Estimates from a network trained on simulations for materials that may not exist

We ran ML-r2SCAN on KSr2IO6 (Fm-3m) and found that its formation energy with spin-orbit coupling is -1.9 eV/atom.

We ran ML-r2SCAN on Rb2SrThO4 (P2/m, monoclinic) and found that its total infrared intensity is 4677 km/mol.

We ran ML-r2SCAN+rVV10 and r2SCAN on CuInSi4P4 (P1, triclinic) and found that its strongest infrared line's intensity is 361 km/mol.

We ran ML-r2SCAN on HfTi5Sn4 (P4/mmm) and found that its elastic constant (C13) is 70 GPa.

We ran ML-r2SCAN+rVV10 on RhAuBi4 (P21/c, monoclinic) and found that its resistivity times mean free path along worst axis is 29 ×10⁻¹⁶ Ω m².

We ran ML-r2SCAN on YCo12BPd2Pt3 (P-3m1, trigonal) and found that its formation energy with spin-orbit coupling is -0.1 eV/atom.

We ran ML-r2SCAN on Mg12Zn2In3CuAs (Pnma, orthorhombic) and found that its least unscreened plasma energy over polarisations is 3.2 eV.

When Ba3Ga2O6 (R3c, rhombohedral) is calculated with ML-r2SCAN+U, the volume is 18 Å³ per atom.